Estimates, from a fitted model

# ML-estimated bulk modulus K [GPa]; ML-estimated Debye temperature Θ_D [kelvin]; ML-estimated fusion temperature [K]; ML-estimated mean atomic volume [Å³]; ML-estimated enthalpy of formation [eV per atom]
AlAs0.4Sb0.6 64, 327, 1400, 26, -0.38
SrAg(SO₄)₂ 54, 326, 990, 13.2, -1.81
SrB₂.₈H₂₀C₁.₂N₂ 13.7, 339, 440, 9.3, -0.27
Ti₀.₈Ta₀.₂C 260, 783, 3400, 10.6, -0.95
CuNiAsF 96, 261, 1000, 13.1, -0.87
Zr₄Ga₂O 143, 336, 1900, 17.5, -1.30
Er₂Pd₂Al 97, 224, 1500, 20, -0.92
GaH 23.9, 291, 390, 14.3, 0.00
Ca₁₃Te₃Se₂S₈ 54, 342, 2200, 26, -2.29
Yb₄Zn₃O₉ 145, 394, 2100, 12.5, -2.97
Si₇O₈ (P-1) 47.0, 537, 1200, 14.7, -2.37
Mg(MnS₄)₂ 39.1, 320, 920, 21, -0.68
Cs₀.₈₃Fe₁.₆₆₈₄Ni₀.₀₅₁₆Se₂ 20.7, 165, 1200, 27, -0.75
Be₃Ga₁.₉₇W₀.₀₃Si₆O₁₈ 173, 728, 1900, 11.8, -2.98
V9Co2S14 90, 407, 1500, 15.7, -1.04
Mn3Mo3N 226, 434, 1700, 12.4, -0.24